Rough figures, taken from calculations and perturbed at random.

For C for Si in the film (site 1, with 6 Ti and 2 Si as neighbours) at a contact of amorphous Ti0.50Si0.50 on Si, sample 11, the approximate r2SCAN (Ansatz, unrelaxed) E_seg relative to the bulk is 0.01 eV.
Density functional theory with approximate r2SCAN puts the upper bound on the 3D migration barrier for interstitial Cu (Cu_i) diffusion in monoclinic hafnium oxide (1+ charge state) at about 2.5 eV.
The approximate r2SCAN number for the rigid work of separation of a Hf3Ti electrode on a-Al2O3 (remark: a learned potential made the glass) is about 4.38 J m-2.
With approximate r2SCAN+rVV10 with HSE06 band edges, the conduction band discontinuity ΔEc (positive if higher in WSi2N4) for a bilayer with WSi2N4 on top of HfNCl is 1.42 eV.
Entry for a H interstitial next to a Mg vacancy defect (H_i–Vac_Mg) in magnesium oxide (Fm-3m, #225): approximate HSE06 binding energy Eb (positive = bound) for EF at the CBM = about -0.5 eV.
Estimated work of separation (WoS) for P4/nmm CaHI(001) covered by Fm-3m Rh2P(100) (remark: this method failed a lab check: work of separation) (approximate r2SCAN+rVV10): 0.3 J m-2.
Question: For diffusion of the F_O-Vac_O complex in wurtzite zinc oxide (3+ charge state) (remark: The guest and the vacancy have formal charges of one sign, so they may repel, and be kept together only by the definition; The lowest form's or the saddle's largest moves, in the smaller cell and then in HSE06, add up to over 0.8 Å, so HSE06's value is less sure), what is the upper bound on the 3D migration barrier in approximate r2SCAN? Answer: 1.7 eV.
With exchange and correlation described by approximate r2SCAN+rVV10, the unrelaxed W_sep for monolayer ZrSe2/Au(100) is 0.51 J m-2.
Estimated binding energy Eb (positive = bound) for neutral pair from neutral constituents for a F interstitial next to Ga-site Be (F_i–Be_Ga) in wurtzite gallium nitride (remark: Be_Ga–F_i can rearrange into a lower defect; F_i can rearrange into a lower defect) (approximate HSE06): about 2.3 eV.
The approximate r2SCAN number for the max. ETS over solute jumps of diffusion of the Ga_Si-Vac_Si complex in diamond-cubic silicon (neutral charge state, unpaired electrons: 1) is about 0.3 eV.
The approximate r2SCAN+rVV10 with HSE06 band edges prediction for the conduction band discontinuity ΔEc (positive if higher in PbS) of Fm-3m PbS(100)/Pm-3m SrZrO3(100) is -2.19 eV.
[approximate HSE06+SOC] The ΔΦBn for As substituting for Si in the film (site 1, 2 Ti and 4 Si neighbors) of the amorphous Ti0.50Si0.50/Si contact (wide sample 4) is about 0.22 eV.
With the approximate HSE06+SOC functional, the valence band discontinuity ΔEv (positive if higher in AlAs0.25P0.4375Sb0.3125) for the AlAs0.25P0.4375Sb0.3125–Ge heterointerface grown on Ge(110) works out to -0.8 eV.
